Surrogate-model predictions (not calculations).

At the ML model of a dielectric-dependent hybrid with spin–orbit coupling level, the junction between PbSnxTi1−xO3 (x = 0.5) and Sr0.5Ca0.5Hf0.25Sn0.75O3, strained to BaHf0.75Sn0.25O3 (001) (remark: this method failed a lab check) shows a valence-band offset (PbSn0.5Ti0.5O3 minus Sr0.5Ca0.5Hf0.25Sn0.75O3) of 1.25 eV.
According to an ML model of a dielectric-dependent hybrid with spin–orbit coupling, the junction between β-Al0.25In0.5Ga1.25O3 and β-Al1.25In0.25Ga0.5O3, strained to β-Al1.5In0.25Ga0.25O3 (001) (remark: this method failed a lab check) has a valence-band offset (β-Al0.25In0.5Ga1.25O3 minus β-Al1.25In0.25Ga0.5O3) of 0.46 eV.
According to an ML model of a dielectric-dependent hybrid with spin–orbit coupling, the junction between SrZrxSn1−xO3 (x = 0.5) and KTaxNb1−xO3 (x = 0.5), strained to LaGaO3 (001) (remark: this method failed a lab check) has a valence-band offset (SrZr0.5Sn0.5O3 minus KTa0.5Nb0.5O3) of -0.42 eV.
At the ML model of a dielectric-dependent hybrid with spin–orbit coupling level, Y0.5Bi0.5ScO3/BaZrO3 on SrZrO3(001) (remark: this method failed a lab check) shows a valence-band offset (Y0.5Bi0.5ScO3 minus BaZrO3) of 1.04 eV.
At the ML model of a dielectric-dependent hybrid with spin–orbit coupling level, the junction between β-(InxGa1−x)2O3 (x = 0.125) and β-Al0.25In0.25Ga1.5O3, strained to β-Sc2O3 (−201) (remark: this method failed a lab check) shows a valence-band offset (β-In0.25Ga1.75O3 minus β-Al0.25In0.25Ga1.5O3) of 0.00 eV.
At the ML model of a dielectric-dependent hybrid with spin–orbit coupling level, KTaO3/SrHfO3 on BiScO3(001) (remark: this method failed a lab check) shows a valence-band offset (KTaO3 minus SrHfO3) of 0.36 eV.
According to an ML model of a dielectric-dependent hybrid with spin–orbit coupling, the junction between β-AlInxGa1−xO3 (x = 0.25) and β-AlInxGa1−xO3 (x = 0.5), strained to β-In0.25Ga1.75O3 (010) (remark: this method failed a lab check) has a valence-band offset (β-AlIn0.25Ga0.75O3 minus β-AlIn0.5Ga0.5O3) of 0.00 eV.
According to an ML model of a dielectric-dependent hybrid with spin–orbit coupling, the junction between strontium zirconate and YLuO3, strained to BaSn0.5Ti0.5O3 (001) (remark: this method failed a lab check) has a valence-band offset (SrZrO3 minus YLuO3) of -0.97 eV.